A fitted model's guesses for possibly hypothetical materials (not first-principles results)

[ML-r2SCAN and r2SCAN+rVV10] cubic LiCaRhH6 (F-43m): electronic contribution to the dielectric constant = 4.1